compound & method & remark & result \\
\hline
single-layer ZrS2/Sb(01-12) interface & ML-r2SCAN+rVV10 with HSE06 band edges & this method failed a lab check & electron barrier 0.27 eV \\
glassy Ni76Ge3Sb21 & ML-r2SCAN with HSE06's shift & a learned potential made the glass; this method failed a lab check & estimated Tauc gap 2.83 eV \\